Estimates for ideal, clean interfaces

TiN(001) on Mo2C(110) (ζ-Fe2N structure) by ML-r²SCAN+rVV10 (remark: this method has passed no lab check, and failed one on pairs that react) -> reversible work per unit area to separate the interface into two free surfaces 2.98 J m-2
YbHg(100) (Pm-3m) on top of PdSi(011) (Pnma) by ML-r²SCAN+rVV10 -> work per unit area to separate the interface into two free surfaces 2.8 J m-2
P-6m2 MoP(10-11) on P6/mmm NbB2(11-20) by ML-r²SCAN+rVV10 -> work per unit area to separate the interface into two free surfaces 3.59 J m-2
K2PdCl6(100) (Fm-3m) on top of PrOI(001) (P4/nmm) by ML-r²SCAN+rVV10 -> work per unit area to separate the interface into two free surfaces 0.18 J m-2
CoAl(110) (Pm-3m) on top of Ti8Se3(001) (C2/m) by ML-r²SCAN+rVV10 -> work per unit area to separate the interface into two free surfaces 3.05 J m-2
Ge4As2Te7(0001) (R-3m) on top of CdSe(10-10) (P63mc) by ML-r²SCAN+rVV10 -> work per unit area to separate the interface into two free surfaces 0.37 J m-2
Co2AlSi2(11-20) (P-3m1) on top of RuB2(001) (Pmmn) by ML-r²SCAN+rVV10 -> work per unit area to separate the interface into two free surfaces 3.68 J m-2
ZnGeAs2(100) (I-42d) on top of ThOS(001) (P4/nmm) by ML-r²SCAN+rVV10 -> work per unit area to separate the interface into two free surfaces 0.51 J m-2
Bi2TeO5(100) (Aem2) on top of SiGe(110) (F-43m) by ML-r²SCAN+rVV10 -> work per unit area to separate the interface into two free surfaces 1.16 J m-2
P63/mmc PtSb(10-10) on R-3m RbLuO2(0001) by ML-r²SCAN+rVV10 (remark: this method failed a lab check: work of separation) -> work per unit area to separate the interface into two free surfaces 0.55 J m-2
TlBiS2(10-14) (R-3m) on top of CuGaO2(01-12) (R-3m) by ML-r²SCAN+rVV10 -> work per unit area to separate the interface into two free surfaces 0.66 J m-2
Be(0001)/PdSi(011) by ML-r²SCAN+rVV10 (remark: this method has passed no lab check, and failed one on pairs that react) -> reversible work per unit area to separate the interface into two free surfaces 2.24 J m-2
ZrMo2(111) (Fd-3m) on top of HgF2(100) (Fm-3m) by ML-r²SCAN+rVV10 (remark: this method failed a lab check: work of separation) -> work per unit area to separate the interface into two free surfaces 5.31 J m-2
CdP2(100) (Pna21) on top of MgS(100) (Fm-3m) by ML-r²SCAN+rVV10 -> work per unit area to separate the interface into two free surfaces 0.53 J m-2
Fm-3m Al(110) on I4/m Ti5Se4(110) by ML-r²SCAN+rVV10 -> work per unit area to separate the interface into two free surfaces 0.92 J m-2
VTc(100) (Pm-3m) on top of MoO2(001) (P42/mnm) by ML-r²SCAN+rVV10 -> work per unit area to separate the interface into two free surfaces 3.86 J m-2
Bi(0001) (R-3m) on top of WSi2(110) (I4/mmm) by ML-r²SCAN+rVV10 -> work per unit area to separate the interface into two free surfaces 1.52 J m-2
ThTe(111) (Pm-3m) on top of Pt5Se4(001) (P21/c) by ML-r²SCAN+rVV10 -> work per unit area to separate the interface into two free surfaces 2.97 J m-2
SrZnF4(001) (I41/a) on top of GaN(11-20) (P63mc) by ML-r²SCAN+rVV10 -> work per unit area to separate the interface into two free surfaces 1.96 J m-2
I4/mmm WSi2(001) on P63/mcm Sc5Ge3(10-10) by ML-r²SCAN+rVV10 -> work per unit area to separate the interface into two free surfaces 3.52 J m-2
CaWO4(112) (I41/a) on top of ZnAl2S4(100) (Fd-3m) by ML-r²SCAN+rVV10 -> work per unit area to separate the interface into two free surfaces 0.95 J m-2
GaAs(111)B (F-43m) on top of SrSnO3(010) (Pnma) by ML-r²SCAN+rVV10 -> work per unit area to separate the interface into two free surfaces 1.47 J m-2
NiSb2(010) (Pnnm) on top of Dy2O3(110) (Ia-3) by ML-r²SCAN+rVV10 (remark: this method failed a lab check: work of separation) -> work per unit area to separate the interface into two free surfaces 0.95 J m-2
I4/mmm In(101) on P312 SrGeTeO6(0001) by ML-r²SCAN+rVV10 (remark: this method failed a lab check: work of separation) -> work per unit area to separate the interface into two free surfaces 0.97 J m-2